# Properties predicted by machine learning for possibly hypothetical materials (not calculations)

With ML-r2SCAN with HSE06 band edges, we obtain for the HfPd₃/β-Ga₂O₃(001) contact (remark: this method failed a lab check) an n-type Schottky barrier of 0.32 eV. Calculations on NbRh3 on 6H-SiC(0001) with ML-r2SCAN with HSE06 band edges (remark: this method failed a lab check) yield an n-type Schottky barrier of 1.54 eV. Calculations on the Nb₄N₅/AlP(001) contact with ML-r2SCAN with HSE06 band edges (remark: this method failed a lab check) yield an n-type Schottky barrier of 0.81 eV. With ML-r2SCAN with HSE06 band edges, we obtain for PdCoO2 on β-Ga2O3(100) (remark: this method failed a lab check) an n-type Schottky barrier of 2.09 eV.